Machine-learning estimates, not calculations

An Al-on-Zr substitution paired with a Ta-on-Zr substitution (Al_Zr–Ta_Zr) in HfZrO₄ (Pc) (an ordered alloy) was studied in ML-estimated HSE06 hybrid DFT, where its binding energy (positive = bound) for (Al_Zr-Ta_Zr)⁴⁻ from Al_Zr¹⁻ + Ta_Zr³⁻ equals -0.18 eV.

Within ML-estimated HSE06 hybrid DFT, a Sn-on-Si substitution paired with an Y-on-Si substitution (Sn_Si–Y_Si) in low quartz (SiO₂) is found to have a binding energy (positive = bound) for neutral defects of 0.27 eV.

An Al-on-Mo substitution paired with a Mo vacancy defect (Al_Mo–v_Mo) in 2H-MoS₂ was studied in surrogate HSE06 hybrid DFT (remark: shallow levels aren't counted), where its (1−/2−) charge transition level above the VBM equals 0.48 eV.

A Li-on-Al substitution paired with an Y-on-Al substitution (Li_Al–Y_Al) in alpha-Al₂O₃ (R-3c) was studied in ML-HSE06 hybrid DFT (remark: shallow levels aren't counted), where its (1+/0) charge transition level below the CBM equals 7.28 eV.

Cl on N's site next to Ge on Ga's site in wurtzite GaN (P63mc) was studied in surrogate HSE06 hybrid DFT, where its binding energy (positive = bound) for (Cl_N-Ge_Ga)³⁺ from Cl_N²⁺ + Ge_Ga¹⁺ equals -1.36 eV.

A B-on-Zr substitution paired with Cu at an interstitial site (B_Zr–Cuᵢ) in monoclinic ZrO₂ was studied in ML-predicted HSE06 hybrid DFT, where its binding energy (positive = bound) for Fermi level at the conduction band minimum equals 1.47 eV.

A Mo-on-Ga substitution paired with a Si-on-Ga substitution (Mo_Ga–Si_Ga) in beta-Ga₂O₃ was studied in ML-estimated HSE06 hybrid DFT (remark: shallow levels aren't counted), where its (2+/1+) charge transition level above the VBM equals 2.81 eV.

Within ML-predicted HSE06 hybrid DFT, a Be-on-Hf substitution paired with a Mg-on-Hf substitution (Be_Hf–Mg_Hf) in monoclinic HfO₂ (P2₁/c) is found to have a binding energy (positive = bound) for neutral defects of 1.46 eV.

Within estimated HSE06 hybrid DFT, a substitutional H impurity paired with C at an interstitial site (H_Si–Cᵢ) in Si is found to have a binding energy (positive = bound) for (H_Si-Cᵢ)¹⁺ from H_Si¹⁻ + Cᵢ¹⁺ + h⁺ of 2.93 eV.

A vanadium-on-C substitution paired with a C vacancy defect in 4H-SiC was studied in surrogate HSE06 hybrid DFT, where its binding energy (positive = bound) for Fermi level in the middle of the gap equals 1.62 eV.

Within estimated HSE06 hybrid DFT, a Ge-on-Al substitution paired with a W-on-Al substitution (Ge_Al–W_Al) in AlN is found to have a binding energy (positive = bound) for Fermi level in the middle of the gap of -0.45 eV.

A Be-on-Ga substitution paired with an In-on-Ga substitution (Be_Ga–In_Ga) in GaAs was studied in ML-HSE06 hybrid DFT, where its binding energy (positive = bound) for (Be_Ga-In_Ga)¹⁻ from Be_Ga¹⁻ + In_Ga⁰ equals 0.02 eV.